AsLiSe4Zn (P-6, hexagonal) by ML-r²SCAN+rVV10 -> average electron effective mass 0.61 m0
Ag7NbSe6 (Pc, monoclinic) by ML-DFT (r2SCAN) -> average electron effective mass 0.262 m0
C10H6Cl2O2S3 (P1, triclinic) by ML-r²SCAN+rVV10 -> average electron effective mass 5.3 m0
Cd18H32O22Ni2 (P-1) by ML-r²SCAN+rVV10 -> average electron effective mass 0.39 m0